Machine-learning estimates, not calculations

Task: estimate the estimated r²SCAN+rVV10 result for LaMg3(110) deposited on Mo2GaC(10-10).
Answer: work of separation 2.31 J/m²

Q: What does estimated r²SCAN+rVV10 give for AlF3(0001) deposited on Te2O5(100)?
A: The work of separation is 1.46 J/m².